## film of gadolinium tantalate (11-1) (P2/c) on antimony telluride (0001) (R-3m), coincidence cell 2
ML-r²SCAN+rVV10 results
remark: this method failed a lab check
work of separation: 0.34 J/m²

## film of yttrium diboride (10-11) (P6/mmm) on AgYTe<sub>2</sub> (001) (P-42<sub>1</sub>m), coincidence cell 2
ML-r²SCAN+rVV10 results
remark: this method failed a lab check
work of separation: 1.20 J/m²

## film of zirconium carbide (100) (Fm-3m) on lanthanum oxyorthosilicate (10-1) (P2<sub>1</sub>/c)
ML-r²SCAN+rVV10 results
remark: this method failed a lab check
work of separation: 0.94 J/m²

## I4/m Ti5Se4(100) on Fm-3m YH2(111)
ML-r²SCAN+rVV10 results
remark: this method failed a lab check
work of separation: 0.82 J/m²

## film of tantalum dioxide (100) (P4<sub>2</sub>/mnm) on molybdenum disulfide (0001) (R3m)
ML-r²SCAN+rVV10 results
remark: this method failed a lab check
work of separation: 0.27 J/m²

## film of hafnium tritelluride (001) (P2<sub>1</sub>/m) on YAg (111) (Pm-3m)
ML-r²SCAN+rVV10 results
remark: this method failed a lab check
work of separation: 2.17 J/m²

## film of tantalum borate (110) (I4<sub>1</sub>/amd) on barium orthotitanate (010) (P2<sub>1</sub>/c)
ML-r²SCAN+rVV10 results
remark: this method failed a lab check
work of separation: 0.93 J/m²

## film of silicon diselenide (010) (Ibam) on Mo<sub>3</sub>B<sub>2</sub> (100) (P4/mbm)
ML-r²SCAN+rVV10 results
remark: this method failed a lab check
work of separation: 2.06 J/m²